Calculated results with some random noise added

{"formula": "wurtzite GaN", "sg": "P63mc", "case": "S on N's site next to interstitial N", "xc": "approximate HSE06", "pair binding energy for (S(N)–N(i))^0 from S(N)^+1 + N(i)^-1 (positive means attraction) [eV]": 0.88}
{"formula": "α-quartz SiO2", "case": "Hf-on-Si substitution complexed with the H interstitial (Hf(Si)–H(i))", "xc": "approximate HSE06", "pair binding energy for Fermi energy at mid-gap (positive means attraction) [eV]": 0.15}
{"formula": "2H-AlN", "case": "B-on-Al substitution complexed with an O-on-N substitution (B(Al)–O(N))", "xc": "approximate HSE06", "pair binding energy for neutral pair from neutral constituents (positive means attraction) [eV]": 1.46}
{"formula": "diamond cubic Si", "case": "substitutional As dopant complexed with a substitutional In dopant (As(Si)–In(Si))", "xc": "approximate HSE06", "pair binding energy for Fermi energy at mid-gap (positive means attraction) [eV]": 1.09}